# Machine-learning estimates

We ran ML-r2SCAN meta-GGA on CsTlSn2F8 [P2/m] and found that its predicted band gap with spin-orbit coupling is 3.38 eV.

We ran ML-r²SCAN+rVV10 on ordered PoOI<sub>0.5</sub>Cl<sub>0.5</sub> [P4mm] and found that its predicted band gap with spin-orbit coupling is 0.58 eV.

We ran ML-r2SCAN meta-GGA on Cs2Pb(NO3)2Cl2 [I4_1/amd] and found that its predicted band gap with spin-orbit coupling is 2.45 eV.

When Al<sub>2</sub>PbBaO<sub>6</sub> [I4mm] is calculated with ML-r²SCANh, the predicted band gap with spin-orbit coupling is 2.58 eV.

We ran ML-r2SCAN meta-GGA on NiRu<sub>2</sub>V<sub>3</sub> [P4/mmm] and found that its predicted band gap with spin-orbit coupling is 0.00 eV.

When ZnBeMg<sub>3</sub>Ge<sub>2</sub>Sb<sub>4</sub>P<sub>2</sub> [Cc] is calculated with ML-HSE06 hybrid DFT, the predicted band gap with spin-orbit coupling is 0.95 eV.

We ran ML-r2SCAN meta-GGA on TiNbTc [Pmm2] and found that its predicted band gap with spin-orbit coupling is 0.00 eV.

When GaIrHfMg [P4mm] is calculated with ML-r2SCAN meta-GGA, the predicted band gap with spin-orbit coupling is 0.00 eV.

We ran ML-HSE06 hybrid DFT on K<sub>2</sub>Sb<sub>2</sub>S<sub>7</sub> [C2/c] and found that its predicted band gap with spin-orbit coupling is 2.61 eV.

We ran ML-r2SCAN meta-GGA on Cs2NaPu3O12 [R-3m] and found that its predicted band gap with spin-orbit coupling is 1.14 eV.

We ran ML-r²SCAN+rVV10 on Ba2Au4BiGe3 [P-4m2] and found that its predicted band gap with spin-orbit coupling is 0.00 eV.

We ran ML-r2SCAN meta-GGA on Ir<sub>11</sub>Ni<sub>6</sub>In<sub>3</sub>Y<sub>18</sub> [P2<sub>1</sub>/m] and found that its predicted band gap with spin-orbit coupling is 0.00 eV.